{"compound": "FeIn3O6", "space_group": "R-3, #148", "method": "ML-r²SCAN", "ε(0)": 13.5}
{"compound": "RbK7Si8S20", "space_group": "Cmcm, #63", "method": "ML-r²SCAN", "ε(0)": 7.1}
{"compound": "MgRbAsO4", "space_group": "P2_1, #4", "method": "ML-r²SCAN", "ε(0)": 6.24}
{"compound": "IrSn14Ti4AsO40", "space_group": "P-1, #2", "method": "ML-r²SCAN", "ε(0)": 19.1}
{"compound": "Al2CdS4", "space_group": "Imma, #74", "method": "ML-r2SCAN and r2SCAN+rVV10", "ε(0)": 9.8}
{"compound": "TaPbLaSrO4N2", "space_group": "P2_1, #4", "method": "ML-HSE06", "ε(0)": 53.5}
{"compound": "Dy2PdGeO6", "space_group": "Amm2", "method": "ML-r²SCAN", "ε(0)": 12.8}
{"compound": "Mg2Sn", "space_group": "Fm-3m", "method": "ML-r²SCAN", "ε(0)": 21.6}